Surrogate-model predictions

[ML-HSE06] monoclinic HfO2 in P21/c, Ti on Hf's site next to W on Hf's site: E_b for (Ti_{Hf}–W_{Hf})⁺ from Ti_{Hf}⁰ + W_{Hf}⁺ (energy cost of separating the pair) = 0.1 eV